Output of a DFT surrogate for known or invented materials (not first-principles results):

According to ML-HSE, CaAg₂GeS₄ (I4̄2m, #121) has an estimated minimum direct energy gap of 2.23 eV.

According to ML-HSE, Mg₄AlSbTe₄ (Cmc2₁, #36) has an estimated minimum direct energy gap of 2.72 eV.

According to ML-r²SCAN, K₂Mn₄BF₁₃ (Pc, #7) has an estimated minimum direct energy gap of 3.18 eV.

According to ML-r2SCAN+rVV10, ZnBe₄PoTe₄ (R3m, #160) has an estimated minimum direct energy gap of 2.42 eV.